These calculated values have been blurred a little, so none is exact.

Approximate DFT (r2SCAN) predicts the shift of the band offsets (In0.5Al0.5As less InP) for As- or P-site Bi at the In0.5Al0.5As-on-InP(001) interface (impurity sheet density 1.43×10¹⁴ cm⁻²) to be 0.0 eV.
In this work, the electron barrier from the first layer into the second for AlP0.3125Sb0.6875/InAs on InAs(001) at the approximate HSE06 + SOC level is -1.0 eV.
Here the lowest energy found relative to the nearest pair (charge 0, 4.4 Å apart) for a pair made of an Al substitutional on Si and a P substitutional on C in 4H-silicon carbide (P63mc) is given by approximate DFT (r2SCAN) as about 0.25 eV.
For the binding energy (positive if they attract) (between neutral defects) of Ga on In's site next to a vacancy of In in bixbyite In2O3 (Ia-3), approximate hybrid DFT (HSE06) yields about 0.66 eV.
